Approximate values from a learned model (not simulated directly):

| Compound | Theory | Interfacial energy [J m-2] |
|---|---|---|
| Pd/3C-SiC(100) Schottky junction | ML-r2SCAN | -0.37 |